Predictions of a model fitted to DFT for known or invented materials (not first-principles results)

- Y2TeSe2 (Cc): ML-r2SCAN+rVV10 shifted to the HSE06 gap predicted onset–gap separation (E_onset − E_gap) 0.525 eV
- Ba3Cd8S4Te7 (Pm): ML-r2SCAN+rVV10 shifted to the HSE06 gap predicted onset–gap separation (E_onset − E_gap) 0.190 eV
- B5CoO10Y (P6522): ML-r2SCAN+U shifted to the HSE06 gap predicted onset–gap separation (E_onset − E_gap) 0.665 eV
- Br2H10N8 (C2/c): ML-r2SCAN+rVV10 shifted to the HSE06 gap predicted onset–gap separation (E_onset − E_gap) 0.154 eV
- Ce2O5S2Th2 (I4/mmm): ML-r2SCAN shifted to the HSE06 gap predicted onset–gap separation (E_onset − E_gap) 0.200 eV
- Rb3CsGeO4 (P4/ncc): ML-r2SCAN shifted to the HSE06 gap predicted onset–gap separation (E_onset − E_gap) 0.544 eV
- C8H20NiO8 (P-1): ML-r2SCAN shifted to the HSE06 gap predicted onset–gap separation (E_onset − E_gap) 0.225 eV
- Ag3Cs4CuS12Zr4 (Cmcm): ML-r2SCAN+rVV10 shifted to the HSE06 gap predicted onset–gap separation (E_onset − E_gap) 0.154 eV
- C2H16B9P (P21): ML-r2SCAN+rVV10 shifted to the HSE06 gap predicted onset–gap separation (E_onset − E_gap) 0.071 eV
- CdCl6RbSc (Cc): ML-r2SCAN+U+rVV10 shifted to the HSE06 gap predicted onset–gap separation (E_onset − E_gap) 0.031 eV
- B5KO9Pb (P21/c): ML-r2SCAN shifted to the HSE06 gap predicted onset–gap separation (E_onset − E_gap) 0.082 eV
- CoI8Mg3 (P-1): ML-r2SCAN+U+rVV10 shifted to the HSE06 gap predicted onset–gap separation (E_onset − E_gap) 0.217 eV